# Neural-network predictions for known or invented materials

## Pd(001)/Sr-terminated SrSnO₃(010) stack
ML-r²SCAN+rVV10 with HSE06 band edges results
electron barrier: 1.00 eV

## Cr(110)/ZnF₂(110) stack
ML-r²SCAN+rVV10 with HSE06 band edges results
electron barrier: 1.46 eV

## Au(111)/BaWO₄(001) stack
ML-r²SCAN+rVV10 with HSE06 band edges results
electron barrier: 2.97 eV

## NiAl(110)/PbWO₄(101) stack
ML-r²SCAN+rVV10 with HSE06 band edges results
electron barrier: 1.74 eV

## Pb(001)/BaSO₄(100) stack
ML-r²SCAN+rVV10 with HSE06 band edges results
electron barrier: 3.08 eV

## Ir(001) on Ga2O3(0001) (corundum structure)
ML-r²SCAN+rVV10 with HSE06 band edges results
electron barrier: 1.94 eV

## Os(0001)/NaTaO₃(001) stack
ML-r²SCAN+rVV10 with HSE06 band edges results
electron barrier: 0.59 eV

## Cu₃Au(111)/CaWO₄(001) stack
ML-r²SCAN+rVV10 with HSE06 band edges results
electron barrier: 1.33 eV

## Y(0001)/rutile-type TiO₂(101) stack
ML-r²SCAN+rVV10 with HSE06 band edges results
electron barrier: 0.36 eV

## Ag(111)/YAlO₃(010) stack
ML-r²SCAN+rVV10 with HSE06 band edges results
electron barrier: 4.25 eV

## Pt₃Sn(111)/Na₂O(111) stack
ML-r²SCAN+rVV10 with HSE06 band edges results
electron barrier: 2.28 eV

## AgMg(110)/tetragonal zirconia-type ZrO₂(001) stack
ML-r²SCAN+rVV10 with HSE06 band edges results
electron barrier: 0.82 eV

## Pb(111)/SrHfO₃(001) stack
ML-r²SCAN+rVV10 with HSE06 band edges results
electron barrier: 2.07 eV

## Tl(0001)/corundum-type Al₂O₃(01−12) stack
ML-r²SCAN+rVV10 with HSE06 band edges results
electron barrier: 3.73 eV

## Ag(111) on Ga2O3(010) (β-gallia structure)
ML-r²SCAN+rVV10 with HSE06 band edges results
electron barrier: 1.49 eV

## CuAu(101) on BaO-ended BaTiO3(001) (cubic perovskite structure)
ML-r²SCAN+rVV10 with HSE06 band edges results
electron barrier: 2.41 eV